K2CrF8 (space group #12) / ML-r²SCAN shifted to the HSE06 gap / Vd: 9